ScCuPbSe2S [Cmcm] by ML-r2SCAN meta-GGA (remark: without LO-TO splitting) -> highest zone-center phonon frequency 296 cm-1